Machine-learning estimates for real and hypothetical materials

[ML-DFT (r2SCAN)] Pd7GeSb2 (space group I4/mmm), neutral missing germanium atom, germanium-rich environment: energy of formation = 2.25 eV
[ML-DFT (r2SCAN)] crystalline Ta3AlN4/zirconia (remark: a learned potential made the glass): W_sep (unrelaxed) = 2.29 J/m²
[ML-DFT (r2SCAN)] BaCa2Al9 (space group R-3m): shear elastic modulus = 35.1 GPa
[ML-r²SCAN and HSE06] PtIrF6 (space group P-1): electronic contribution to the dielectric constant = 3.48
[ML-DFT (r2SCAN)] Ge2H11C18Cl3F2 (space group P21): hole effective mass = 3.7 m₀
[ML-hybrid DFT (HSE06)] Si10Ge2Te6Os11 (space group P21/c), interstitial H (remark: further charges may be stable): donor level (+1/0) above E_v = 0.95 eV
[ML-r²SCAN+rVV10] Si32H8AuCl11O8 (space group P21): incompressibility = 23.1 GPa
[ML-r²SCAN with HSE06's shift] a-Ge44Se16Si8Te32 (remark: a learned potential made the glass; this method failed a lab check): estimated Tauc gap = 0.58 eV
[ML-DFT (r2SCAN)] TmFe2Te4 (space group P-3m1): plasma frequency ω_p = 1.43 eV
[ML-GW (G₀W₀@r²SCAN)] Ba7Ca7SiB14O37 (space group P21/c): estimated energy gap = 7.67 eV
[ML-r²SCAN with HSE06 band edges] CaZrO3 (space group Pnma), lanthanum substituting for calcium, at the allowed chemical potentials that minimize its formation energy (remark: further charges may be stable): midgap formation energy = -1.78 eV
[ML-r²SCAN with hybrid band edges] amorphous Be0.9Er0.1O1.05 on GaP (remark: a learned potential made the glass; this method failed a lab check; 4f levels left out): CBM of the insulator relative to the semiconductor = 2.54 eV
[ML-r²SCAN+rVV10 with HSE06 band edges] monoclinic calcium titanium silicate (100)/orthorhombic CaPtO3(011) interface: VBM of the film relative to the substrate = -1.64 eV
[ML-DFT (r2SCAN)] Hf6AuBi2 (space group P-62m), Bi and Au on each other's sites, charge: 0: formation energy of a pair of neighbouring anti-site defects = 1.33 eV
[ML-DFT (r2SCAN)] AuGeS2 (space group C2/c): electron effective mass = 0.49 m₀
[ML-DFT (r2SCAN)] Sr2NpO4 (space group Pbam), (211) surface: E_vac − E_VBM = 2.53 eV